Estimates for ideal, clean interfaces

Task: estimate the ML-predicted r2SCAN+rVV10 result for P6/mmm NbB2(11-20) on P6/mmm ZrB2(0001).
Answer: work of separation per unit area 5.83 J/m2